Estimated by a model fitted to DFT

Formula & Theory & Remark & W$_{sep}$ [J/m^2] \\
\hline
Im-3m Li(100) on F-43m BeSe(100) & ML-estimated r2SCAN+rVV10 & this method failed a lab check: work of separation & 1.1 \\
ZrN(100) [Fm$\bar{3}$m] grown on NbO(100) [Pm$\bar{3}$m] & ML-estimated r2SCAN+rVV10 & - & 2.47 \\
GaN(10$\bar{1}$0) [P6$_3$mc] grown on BaAl$_2$Te$_4$(100) [P4/nbm] & ML-estimated r2SCAN+rVV10 & - & 0.38 \\
Pm-3m TmTl(111) on Pnma MoO3(100) & ML-estimated r2SCAN+rVV10 & this method failed a lab check: work of separation & 3.31 \\